Wherever a method is named below, the value is a machine-learned estimate of what it would give, not a calculation or measurement. Some random noise has been added.

The entry for Ni2Ge on Si(110) with the S_i defect at the interface (remark: an idealized interface) records the surrogate r2SCAN dopant segregation energy (best interface site relative to the semiconductor interior, negative if the interface is preferred) as -2.30 eV.
Density functional theory with surrogate r2SCAN puts the interfacial segregation energy for Zn occupying one Si site at the buried interface of amorphous SnO2-covered Si(001) (remark: an idealized interface; a learned potential made the glass) at -1.52 eV.
Note on the W interstitial at the Ge(110) face beneath a layer of TaGe2 (remark: an idealized interface): interfacial segregation energy (energy at the preferred interface site, taking the semiconductor interior as zero) with surrogate r2SCAN is -3.49 eV.
The surrogate r2SCAN prediction for the interface segregation energy of the O_i defect at the buried interface of TaPt2-covered Si(001) (remark: an idealized interface) is -0.7 eV.
For In on a host lattice site at the interface of TiIr3 on Si(001) (remark: an idealized interface), we find the surrogate r2SCAN interfacial segregation energy to be -1.25 eV.
The dopant segregation energy (positive if the dopant prefers the semiconductor interior to every interface site) obtained with surrogate r2SCAN for substitutional N at the boundary between Ge(001) and a film of amorphous SiO2 (remark: an idealized interface; a learned potential made the glass) is -1.8 eV.
For S occupying one Si site sitting between the amorphous Al2Ti2O7 film and the Si(001) surface (remark: an idealized interface; a learned potential made the glass), the interface segregation energy expected from surrogate r2SCAN is about -1.5 eV.
The surrogate r2SCAN result for the dopant segregation energy of Na at an interstitial site in the interfacial region of PtSi/Ge(110) (remark: an idealized interface) is -0.9 eV.
Surrogate r2SCAN | Ga on the Ge sublattice located at the Ge(001)/amorphous Lu2O3 boundary (remark: an idealized interface; a learned potential made the glass) | segregation energy per atom (most stable interface position minus a position inside the semiconductor) | about -0.39 eV
The entry for the N_Si substitutional defect at the RhSn/Si(111) interface (remark: an idealized interface) records the surrogate r2SCAN bulk-to-interface segregation energy as -1.9 eV.
For the segregation energy (best interface site versus semiconductor bulk, negative values favour pile-up) of the amorphous La0.9Ga0.1O1.5/SiGe(001) interface with interstitial Hf (remark: an idealized interface; a learned potential made the glass), surrogate r2SCAN yields about -7.00 eV.
